Formula; Symmetry; Functional; Elastic constant C12 [GPa]
Zn2AuO4; #91; ML-DFT (r2SCAN); 110
Au3RuIn; #194; ML-DFT (r2SCAN); 134
Ca2MnPt4Ni3; #115; ML-DFT (r2SCAN); 98
MnGa2Se6; #136; ML-r2SCAN+U; 30